| formula | symmetry | system | functional | result |
|---|---|---|---|---|
| Zr6C3O2 | C2/m | (001) surface | ML-BEEF-vdW, on RPBE's structures | ΔE_ads of H* (DFT, BEEF-vdW) -1.23 eV |
| Bi2LaO8Sr2Y | Pm | - | ML-r²SCAN | m_h* 1.03 m_e |